Estimates, from a fitted model

# ML-estimated band gap E_g [eV]
Ba2PF: 1.5
Fe0.95Ga0.05I2: 4.1
Na2YbAsPtO6: 2.8
LiCa0.75Zn0.25AlF6: 11.1
In0.85Ga0.15CuTe2: 1.0
NaLa2SbTe6: 0.59
Hg4Bi2Br3: 1.1
Ag0.8Na0.2Bi3S5: 0.9
LiMg2AlTe4: 3.1
KLaZn2CdSe5: 2.2
Rb2SiRh4O9: 1.8
Li0.72Ag0.28GaSe2: 2.5
GaRh3S4: 1.0
SrCdGeO4: 3.9
Bi1.14Sb0.86YO4Cl: 2.2
In0.08Eu0.92V2BiO8: 2.7
Pb1.83Sn1.17O4 (Pbam, orthorhombic): 2.8
La5Cu6.25Ni0.08S7O4: 1.9
As0.1Sb1.9Se3 (R-3m, rhombohedral): 0.9
Sr3Sc2Cl2O5 (I4/mmm): 5.3
SrHgSiS4: 3.2
Zn0.1Cd0.9InSbTe: 0.72
Nd3SO6Br3: 4.9
LaYbTe3 (Cmcm, orthorhombic): 0.78